A fitted model's guesses for real and hypothetical materials (not simulated directly)

* AlCr₃NaO₈(1 1̄ 0) slab (space group P1̄): ML-r2SCAN ionization potential 5.38 eV
* Mo₂ScBa₃O₉(1 2 1) slab (space group Cm): ML-r2SCAN+U ionization potential 3.84 eV
* Zn₃Zr₃Ca₃As₂S₁₈(1 0 0) slab (space group P4₁22): ML-r2SCAN+rVV10 ionization potential 5.45 eV
* Cr₃Mn₅O₁₆(0 0 1) slab (space group Cm): ML-r2SCAN+U ionization potential 6.75 eV
* Na₆CaTeMoO₁₂(0 1 0) slab (space group P1̄): ML-r2SCAN ionization potential 4.58 eV
* rubidium pertechnetate(1 0 0) slab (space group I4₁/a): ML-r2SCAN ionization potential 7.78 eV
* U₃HoLiCs₆B₆O₂₃(0 0 1) slab (space group Cm): ML-r2SCAN (remark: 4f levels left out) ionization potential 4.78 eV
* TiAlNaO₄(0 0 1) slab (space group Pnma): ML-r2SCAN ionization potential 6.52 eV
* SnBa₅S₆(1 1 1) slab (space group C2/m): ML-r2SCAN ionization potential 4.00 eV
* NaBr·H₂O(1 0 1) slab (space group Pmma): ML-r2SCAN+rVV10 ionization potential 6.45 eV
* CuBaSbTe₃(0 0 1) slab (space group P2₁/m): ML-r2SCAN+rVV10 ionization potential 4.59 eV
* ZrBa₃O₅(112̄2) slab (space group P3₁21): ML-r2SCAN+rVV10 ionization potential 3.55 eV